Properties predicted by machine learning for real and hypothetical materials:

Q: What does ML-r²SCAN give for MgB$_3$O$_4$(OH)$_3$·H$_2$O (No. 4)?
A: The conduction-band effective mass is 0.57 m_0.

Task: estimate the ML-r²SCAN result for ZnMgSiO$_4$ (No. 148).
Answer: conduction-band effective mass 0.44 m_0

Q: What does ML-r2SCAN+rVV10 give for H$_{10}$B$_2$N$_2$ (No. 7)?
A: The conduction-band effective mass is 1.33 m_0.

Task: estimate the ML-r²SCAN result for Cu$_2$P$_2$O$_7$ (No. 43).
Answer: conduction-band effective mass 14.2 m_0

Q: What does ML-r²SCAN give for KC$_4$O$_2$F$_2$ (No. 13)?
A: The conduction-band effective mass is 3.1 m_0.

Q: What does ML-r2SCAN+U give for copper iron gadolinium oxide (CuFeGdO$_4$) (No. 4)?
A: The conduction-band effective mass is 3.5 m_0.

Task: estimate the ML-r2SCAN+rVV10 result for Cs3GaBi2 (Ibam).
Answer: conduction-band effective mass 0.156 m_0

Task: estimate the ML-r2SCAN+U result for magnesium manganese iron oxide (MgMnFe$_4$O$_8$) (No. 187).
Answer: conduction-band effective mass 2.47 m_0

Q: What does ML-r²SCAN give for WK$_2$O$_3$S (No. 12)?
A: The conduction-band effective mass is 2.9 m_0.

Task: estimate the ML-r2SCAN+rVV10 result for C4H8P4O2 (P21).
Answer: conduction-band effective mass 2.07 m_0

Task: estimate the ML-r2SCAN+rVV10 result for Rb$_2$As$_2$P (No. 69).
Answer: conduction-band effective mass 0.70 m_0

Task: estimate the ML-r²SCAN result for cadmium zinc bromide (Cd$_3$Zn$_5$Br$_{16}$) (No. 5).
Answer: conduction-band effective mass 0.35 m_0

Q: What does ML-r2SCAN+rVV10 give for Pd4H4BrN2O3Rb (P21/c)?
A: The conduction-band effective mass is 1.21 m_0.

Task: estimate the ML-r²SCAN result for potassium hafnium oxide (K$_2$Hf$_2$O$_5$) (No. 12).
Answer: conduction-band effective mass 0.59 m_0

Task: estimate the ML-r²SCAN result for intermetallic Cs$_4$MgTl$_4$Sn$_8$ (No. 71).
Answer: conduction-band effective mass 0.59 m_0

Q: What does ML-r2SCAN+rVV10 give for Sn$_2$H$_{18}$CN$_{10}$ (No. 47)?
A: The conduction-band effective mass is 0.61 m_0.

Q: What does ML-r²SCAN give for Sn$_2$CuCr$_4$AlS$_{10}$ (No. 216)?
A: The conduction-band effective mass is 0.69 m_0.

Task: estimate the ML-r2SCAN+rVV10 result for Ba$_6$N$_3$I$_2$Br (No. 164).
Answer: conduction-band effective mass 0.59 m_0

Task: estimate the ML-r²SCAN result for potassium chromium tin sulfide (K$_2$Cr$_2$SnS$_6$) (No. 12).
Answer: conduction-band effective mass 2.17 m_0

Task: estimate the ML-r²SCAN result for ScAs2O7 (P21).
Answer: conduction-band effective mass 9.4 m_0

Q: What does ML-r2SCAN+rVV10 give for barium strontium tin selenide (BaSrSnSe$_4$) (No. 40)?
A: The conduction-band effective mass is 0.55 m_0.

Q: What does ML-r2SCAN+rVV10 give for C$_4$H$_6$MoN$_6$O$_3$ (No. 14)?
A: The conduction-band effective mass is 8.6 m_0.

Q: What does ML-r2SCAN+U give for MgSbO$_4$ (No. 30)?
A: The conduction-band effective mass is 2.75 m_0.

Q: What does ML-r²SCAN give for intermetallic Y$_3$AcAu$_4$Sn$_4$ (No. 215)?
A: The conduction-band effective mass is 0.34 m_0.

Q: What does ML-r²SCAN give for copper indium oxide (Cu$_5$InO$_4$) (No. 14)?
A: The conduction-band effective mass is 0.92 m_0.

Task: estimate the ML-r²SCAN result for Be3WN4 (Imm2).
Answer: conduction-band effective mass 0.81 m_0

Task: estimate the ML-r2SCAN+rVV10 result for AsBr₂F₆ (#2).
Answer: conduction-band effective mass 11.0 m_0

Q: What does ML-r2SCAN+rVV10 give for PuCs$_2$I$_5$Cl (No. 107)?
A: The conduction-band effective mass is 10.4 m_0.

Q: What does ML-r²SCAN give for Lu$_3$P$_2$PbO$_{10}$ (No. 2)?
A: The conduction-band effective mass is 2.51 m_0.

Q: What does ML-r2SCAN+rVV10 give for lithium beryllium calcium chloride (LiBeCaCl$_4$) (No. 11)?
A: The conduction-band effective mass is 1.03 m_0.

Task: estimate the ML-r²SCAN result for lithium molybdenum oxide (Li$_2$Mo$_2$O$_7$) (No. 2).
Answer: conduction-band effective mass 10.0 m_0

Q: What does ML-r2SCAN+U give for V$_3$MgO$_4$F$_4$ (No. 6)?
A: The conduction-band effective mass is 5.5 m_0.